Ru-Pt compound Ru3Pt in R-3m / ML-r2SCAN / orientation-averaged linear expansion coefficient α(300 K) 7.7 ×10⁻⁶ K⁻¹
Y2OS2 in P4/nmm / ML-r2SCAN+rVV10 / orientation-averaged linear expansion coefficient α(300 K) 10.5 ×10⁻⁶ K⁻¹
BAsO4 in I4_1md / ML-r2SCAN, quasi-harmonic to first order / mean linear thermal expansion coefficient at 300 K from r2SCAN 5.9 ×10⁻⁶ K⁻¹
Y2Co2Ge2C in C2/m / ML-r2SCAN / orientation-averaged linear expansion coefficient α(300 K) 9.3 ×10⁻⁶ K⁻¹
LaThCo3PtN9 in P-1 / ML-r2SCAN, quasi-harmonic to first order / mean linear thermal expansion coefficient at 300 K from r2SCAN 8.2 ×10⁻⁶ K⁻¹
LaAlFe2Si3 in Pnma / ML-r2SCAN, quasi-harmonic to first order / mean linear thermal expansion coefficient at 300 K from r2SCAN 10.4 ×10⁻⁶ K⁻¹
LiN3 (lithium nitride) in Pnnm / ML-r2SCAN, quasi-harmonic to first order / mean linear thermal expansion coefficient at 300 K from r2SCAN 39.4 ×10⁻⁶ K⁻¹
Ni-Pt compound Ni7Pt4 in P-1 / ML-r2SCAN / orientation-averaged linear expansion coefficient α(300 K) 11.1 ×10⁻⁶ K⁻¹
Co3Sb (cobalt antimonide) in Pm-3m / ML-r2SCAN, quasi-harmonic to first order / mean linear thermal expansion coefficient at 300 K from r2SCAN 16.1 ×10⁻⁶ K⁻¹
Li6Y2MgZnO8 in P-1 / ML-r2SCAN, quasi-harmonic to first order / mean linear thermal expansion coefficient at 300 K from r2SCAN 14.7 ×10⁻⁶ K⁻¹
Mn5FeSn3Mo3Au in P-4m2 / ML-r2SCAN, quasi-harmonic to first order / mean linear thermal expansion coefficient at 300 K from r2SCAN 11.9 ×10⁻⁶ K⁻¹
GdTa4GaPo7Ge7 in P3m1 / ML-r2SCAN / orientation-averaged linear expansion coefficient α(300 K) 9.7 ×10⁻⁶ K⁻¹
MnGa14Ge5 in P213 / ML-r2SCAN / orientation-averaged linear expansion coefficient α(300 K) 18.8 ×10⁻⁶ K⁻¹
NiIr2Ga3 in P63/mmc / ML-r2SCAN, quasi-harmonic to first order / mean linear thermal expansion coefficient at 300 K from r2SCAN 10.6 ×10⁻⁶ K⁻¹
BiVO4 (bismuth vanadium oxide) in P-43m / ML-r2SCAN / orientation-averaged linear expansion coefficient α(300 K) 8.6 ×10⁻⁶ K⁻¹
Ba2YMn3O7 in Pmmm / ML-r2SCAN, quasi-harmonic to first order / mean linear thermal expansion coefficient at 300 K from r2SCAN 12.7 ×10⁻⁶ K⁻¹
W2Se3S in P-6m2 / ML-r2SCAN+rVV10 / orientation-averaged linear expansion coefficient α(300 K) 7.4 ×10⁻⁶ K⁻¹
Pd3Hg5Te in P-4m2 / ML-r2SCAN+rVV10, quasi-harmonic to first order / mean linear thermal expansion coefficient at 300 K from r2SCAN 14.0 ×10⁻⁶ K⁻¹
CaSi2C16 in Cm / ML-r2SCAN, quasi-harmonic to first order / mean linear thermal expansion coefficient at 300 K from r2SCAN 3.8 ×10⁻⁶ K⁻¹
GaAlSe2Br2 in Pm / ML-r2SCAN, quasi-harmonic to first order / mean linear thermal expansion coefficient at 300 K from r2SCAN 19.0 ×10⁻⁶ K⁻¹
Ac2Pd6Si (actinium palladium silicide) in Fm-3m / ML-r2SCAN, quasi-harmonic to first order / mean linear thermal expansion coefficient at 300 K from r2SCAN 13.6 ×10⁻⁶ K⁻¹
TaMo4Si (tantalum molybdenum silicide) in P4_2/mmc / ML-r2SCAN, quasi-harmonic to first order / mean linear thermal expansion coefficient at 300 K from r2SCAN 5.9 ×10⁻⁶ K⁻¹
PbGaF7 (lead gallium fluoride) in Imma / ML-r2SCAN / orientation-averaged linear expansion coefficient α(300 K) 21.2 ×10⁻⁶ K⁻¹
TbSe in P63/mmc / ML-r2SCAN, quasi-harmonic to first order / mean linear thermal expansion coefficient at 300 K from r2SCAN 11.4 ×10⁻⁶ K⁻¹
BaPdZnSi2 in I-4m2 / ML-r2SCAN / orientation-averaged linear expansion coefficient α(300 K) 15.1 ×10⁻⁶ K⁻¹
DyZr3N2 (dysprosium zirconium nitride) in P-3m1 / ML-r2SCAN, quasi-harmonic to first order / mean linear thermal expansion coefficient at 300 K from r2SCAN 6.8 ×10⁻⁶ K⁻¹
Li10Se3O2 in P4/m / ML-r2SCAN+rVV10, quasi-harmonic to first order / mean linear thermal expansion coefficient at 300 K from r2SCAN 25.7 ×10⁻⁶ K⁻¹
ThO2 in Pbca / ML-r2SCAN, quasi-harmonic to first order / mean linear thermal expansion coefficient at 300 K from r2SCAN 7.5 ×10⁻⁶ K⁻¹
La2FeRu2 in Immm / ML-r2SCAN, quasi-harmonic to first order / mean linear thermal expansion coefficient at 300 K from r2SCAN 9.7 ×10⁻⁶ K⁻¹
Ti3MnN (titanium manganese nitride) in Cmcm / ML-r2SCAN, quasi-harmonic to first order / mean linear thermal expansion coefficient at 300 K from r2SCAN 8.5 ×10⁻⁶ K⁻¹
Rb4ZnSeTe2 in P-1 / ML-r2SCAN, quasi-harmonic to first order / mean linear thermal expansion coefficient at 300 K from r2SCAN 27.6 ×10⁻⁶ K⁻¹
ScTi3V5O18 (scandium titanium vanadium oxide) in Pca2_1 / ML-r2SCAN+U / orientation-averaged linear expansion coefficient α(300 K) 6.1 ×10⁻⁶ K⁻¹